| Formula | Symmetry | Functional | Remark | Result |
|---|---|---|---|---|
| KNbO3/Pb0.5Ba0.5SnO3 heterojunction, (001) orientation, at the in-plane lattice constant of La0.5Bi0.5In0.5Lu0.5O3 | - | an ML model of a dielectric-dependent hybrid + spin-orbit coupling | this method failed a lab check | ΔEv (KNbO3 relative to Ba0.5Pb0.5SnO3) 0.3 eV |
| Sc3NiHSeS3O17 | P21/m | ML-r2SCAN and HSE06 | - | electronic dielectric constant 3.0 |